ML estimates for possibly hypothetical materials (not simulated directly).

[ML-r2SCAN+rVV10] SrCuInS3 in Pna2_1: enthalpy of formation = -1.20 eV atom⁻¹